Estimated by a model fitted to DFT

| Compound | Theory | Remark | Ideal work of separation [J m-2] |
|---|---|---|---|
| MoSi2(001) with a V(110) overlayer | estimated r2SCAN+rVV10 | this method has passed no lab check, and failed one on pairs that react | 4.83 |
| face-centered cubic Pd(100) grown on hexagonal MnTe(10-10) | estimated r2SCAN+rVV10 | this method failed a lab check: work of separation | 2.07 |